Surrogate-model predictions

With ML-hybrid DFT (HSE06), we obtain for Na on Al's site next to W on Al's site in zinc-blende AlAs (F-43m) (remark: shallow levels aren't counted) a transition level above valence band (+1/0) of 0.9 eV. Calculations on Be on Al's site next to Hf on Al's site in rhombohedral LaAlO3 (R-3c) with ML-estimated hybrid DFT (HSE06) (remark: shallow levels aren't counted) yield a transition level above valence band (+2/+1) of 0.42 eV. Calculations on the Hf_Ga-Cu_i associate in zinc-blende GaAs with surrogate hybrid DFT (HSE06) (remark: shallow levels aren't counted) yield a transition level above valence band (+2/0) of 0.93 eV. With ML-predicted hybrid DFT (HSE06), we obtain for a pair made of an O monovacancy and a vanadium interstitial defect in rutile GeO2 (remark: shallow levels aren't counted) a transition level above valence band (+5/+3) of 1.13 eV. With estimated hybrid DFT (HSE06), we obtain for the Ca_Si-F_i associate in α-quartz SiO2 (P3_221, #154) (remark: shallow levels aren't counted) a transition level above valence band (+1/0) of 1.43 eV. With ML-hybrid DFT (HSE06), we obtain for Al on Sn's site next to Ca on Sn's site in rutile SnO2 (P42/mnm) (remark: shallow levels aren't counted) a transition level above valence band (-1/-2) of 1.52 eV. With ML-predicted hybrid DFT (HSE06), we obtain for the Lu_Zn-Mn_i associate in wurtzite ZnO (remark: shallow levels aren't counted) a transition level above valence band (+3/+2) of 1.04 eV. Calculations on Mg on Si's site next to Ta on Si's site in Si2N2O (Cmc21) with surrogate hybrid DFT (HSE06) (remark: shallow levels aren't counted) yield a transition level above valence band (-2/-3) of 6.04 eV. Calculations on Ti on Al's site next to interstitial Na in alpha-Al2O3 (R-3c) with ML-estimated hybrid DFT (HSE06) (remark: shallow levels aren't counted) yield a transition level above valence band (0/-2) of 7.86 eV. With ML-estimated hybrid DFT (HSE06), we obtain for the In_Ga-W_Ga associate in beta-Ga2O3 (C2/m, #12) (remark: shallow levels aren't counted) a transition level above valence band (+3/+2) of 1.77 eV. With surrogate hybrid DFT (HSE06), we obtain for Y on Hf's site next to interstitial N in monoclinic HfO2 (P21/c) (remark: shallow levels aren't counted) a transition level above valence band (-1/-2) of 2.86 eV. With ML-estimated hybrid DFT (HSE06), we obtain for C on La's site next to C on O's site in hexagonal La2O3 (P-3m1) (remark: shallow levels aren't counted) a transition level above valence band (-1/-3) of 4.21 eV. Calculations on the Be_In-Co_i associate in monoclinic InGaZnO4 (P2/m, #10) (ordered alloy) with ML-predicted hybrid DFT (HSE06) (remark: shallow levels aren't counted) yield a transition level above valence band (+1/0) of 2.68 eV. Calculations on the Ca_Y-P_O associate in cubic Y2O3 with ML-hybrid DFT (HSE06) (remark: shallow levels aren't counted) yield a transition level above valence band (-1/-2) of 3.2 eV. With ML-predicted hybrid DFT (HSE06), we obtain for As on O's site next to In on Zr's site in monoclinic ZrO2 (P21/c) (remark: shallow levels aren't counted) a transition level above valence band (+6/+4) of 0.98 eV. Calculations on the Se_Si-Na_i associate in 4H-SiC (P6_3mc, #186) with ML-estimated hybrid DFT (HSE06) (remark: shallow levels aren't counted) yield a transition level above valence band (+2/+1) of 1.44 eV.